Learned estimates of DFT results for materials that may not exist:

Q: What does ML-r2SCAN+rVV10 with HSE06 band edges give for 1T-TaSe2/monolayer SnSe (remark: this method failed a lab check)?
A: The electron barrier is 1.45 eV.

Q: What does ML-DFT (r2SCAN) give for GdSnSbO6 (P-31c)?
A: The hole mass is 4.9 m_e.

Task: estimate the ML-r2SCAN+rVV10 with HSE06 band edges result for an arsenic-site vacancy in MgAl2GeAs4 (P-1) (at the chemical potential limit most favorable to the defect) (remark: further charges may be stable).
Answer: formation energy with Fermi level in mid gap 2.60 eV

Q: What does ML-r2SCAN+rVV10 with HSE06 band edges give for the cubic Ir(111)/rhombohedral LaAlO3(10-14) interface (remark: this method failed a lab check)?
A: The electron barrier is 1.97 eV.

Q: What does ML-DFT (r2SCAN) give for a neutral nitrogen-site vacancy in CdGa35Ac3N39 (R3) (nitrogen chemical potential at its upper limit)?
A: The formation energy is -0.16 eV.

Task: estimate the ML-r2SCAN+rVV10 result for amorphous HfSiTaOx (Hf:Si:Ta = 48:45:7) (remark: a learned potential made the glass).
Answer: Young's modulus 93 GPa

Q: What does ML-hybrid DFT (HSE06) give for amorphous MgTeOx (Mg:Te = 65:35) (remark: a learned potential made the glass)?
A: The estimated gap with tail states is 3.96 eV.

Q: What does ML-DFT (r2SCAN) give for amorphous Zn63Zr19Sn12Ga6 oxide (remark: a learned potential made the glass)?
A: The static dielectric constant is 15.8.

Q: What does ML-DFT (r2SCAN) give for a CdBi/amorphous SiO2 gate stack (remark: a learned potential made the glass)?
A: The unrelaxed work of separation is 0.04 J/m².

Q: What does ML-DFT (r2SCAN) give for Sr2BeWO6 (111) (Fm-3m)?
A: The ionization energy is 5.03 eV.

Q: What does ML-r2SCAN with HSE06 band edges give for Ca vacancy in CaP3 (C2/m) (in the growth that favours it most) (remark: further charges may be stable)?
A: The formation energy with Fermi level in mid gap is 1.27 eV.

Task: estimate the ML-DFT (r2SCAN) result for CdUF6 (Fm-3m).
Answer: static dielectric constant 6.08

Q: What does ML-DFT (r2SCAN) give for the (100) surface of Ti3Ge2Si3P6 (I-43m)?
A: The surface energy is 1.04 J/m².

Q: What does ML-DFT (r2SCAN) give for Zr2As2P7N (P-1)?
A: The static dielectric constant is 14.3.

Q: What does ML-r2SCAN+U give for MnAlBO5 (P2_1/c)?
A: The formation energy is -2.54 eV per atom.

Q: What does ML-DFT (r2SCAN) give for (U,Be)O_x-inserted amorphous SiO2/HfO2 (inserted cations: 75% U, 25% Be) (remark: a learned potential made the glass; this method failed a lab check; the HfO2 is largely crystalline)?
A: The threshold shift is -0.142 V.

Q: What does ML-DFT (r2SCAN) give for a Cd3Sn/amorphous HfSiO4 gate stack (remark: a learned potential made the glass; this method failed a lab check)?
A: The effective work function is 4.19 eV.

Task: estimate the ML-r2SCAN+rVV10 result for LaInSe2 (R3m).
Answer: electron effective mass 0.83 electron masses

Task: estimate the ML-r2SCAN and r2SCAN+rVV10 result for Ag2In2TeS3 (P1).
Answer: static dielectric constant 10.4

Task: estimate the ML-BEEF-vdW, on RPBE's structures result for W5P3 (001) (I4/mcm).
Answer: adsorption energy of CO by BEEF-vdW -1.59 eV

Q: What does ML-DFT (r2SCAN) give for CaHf6Zn2Ga2F36 (P-1) (remark: without LO-TO splitting)?
A: The highest zone-center phonon is 677 cm⁻¹.

Task: estimate the ML-r2SCAN+rVV10 result for I41/a SrMoO4(001) on Cm InGa3N4(010) [wurtzite (11-20)] (remark: this method failed a lab check).
Answer: work of separation 1.44 J/m²

Task: estimate the ML-r2SCAN+rVV10 result for amorphous Hf-Al-Zr-O-N (cation ratio Hf:Al:Zr = 75:21:4, N/(N+O) = 0.41) (remark: a learned potential made the glass).
Answer: density 8.73 g/cm³

Q: What does ML-DFT (r2SCAN) give for Ca2PuAl2O8 (Ia-3)?
A: The static dielectric constant is 15.8.

Q: What does ML-r2SCAN with HSE06 band edges give for silicon incorporated on the nitrogen sublattice in Ge3N4 (P6_3/m) (remark: further charges may be stable)?
A: The transition level above valence band (+1/0) is 2.97 eV.

Task: estimate the ML-r2SCAN+rVV10 result for amorphous Sc-Pb-Al-Si-O-N (cation ratio Sc:Pb:Al:Si = 36:30:18:16, N/(N+O) = 0.4) (remark: a learned potential made the glass).
Answer: formation energy -2.23 eV/atom

Task: estimate the ML-DFT (r2SCAN) result for Mg5Ag6In (Immm).
Answer: estimated band gap 0.00 eV

Task: estimate the ML-r2SCAN+U result for the (122) surface of Li5Ho6CuO12 (P21/m) (from the bulk band edges) (remark: 4f levels left out).
Answer: ionization energy 4.40 eV

Task: estimate the ML model of a dielectric-dependent hybrid + spin-orbit coupling result for β-Al0.5Ga1.5O3/β-Al0.75In0.25GaO3 on β-Al0.75Ga1.25O3(001) (remark: this method failed a lab check).
Answer: hole barrier from the first layer into the second 0.00 eV

Task: estimate the ML model of the study of adsorption in HSE06 (starting from r2SCAN's structures) result for ScB2C (170) (Pbam).
Answer: adsorption energy of Cl by HSE06 -2.51 eV

Q: What does ML-hybrid DFT (HSE06) give for Ca4Ta2Ti3O15 (P2/m)?
A: The electronic permittivity is 4.74.

Task: estimate the ML-DFT (r2SCAN) result for Sr4Ca3Zn2B6Ir7Ru3 (P4/mmm).
Answer: plasma frequency 2.99 eV